# A fitted model's guesses for possibly hypothetical materials

We ran ML-r²SCAN+rVV10 on amorphous TiO2-HfO2-SiO2 (14 mol% HfO2 and 12 mol% SiO2, balance TiO2) (remark: a learned potential made the glass) and found that its density is 4.54 g/cm³.
When Ta78Al18Sc4 glass is calculated with ML-DFT-r2SCAN (remark: a learned potential made the glass), the density is 13.68 g/cm³.